Machine-learning estimates, not calculations

We ran ML-estimated HSE06 on Mo on Zr's site next to a vacancy of Zr in zircon, ZrSiO4 (remark: shallow levels aren't counted) and found that its transition level for 0/-2 relative to the VBM is 1.43 eV.

When a complex of N at an As site and interstitial C in zinc-blende GaAs is calculated with surrogate HSE06, the defect-pair binding energy for N_As(0) + C_i(+1) → N_As–C_i(+1) is 1.24 eV.

When N on the Si site paired with a Si vacancy in charge state 0 in SiC (4H) is calculated with ML-HSE06, the migration barrier is 7.13 eV.

When Br on Sb's site next to Zn on Ga's site in zinc-blende GaSb is calculated with surrogate HSE06 (remark: shallow levels aren't counted), the transition level above valence band (0/-1) is 0.66 eV.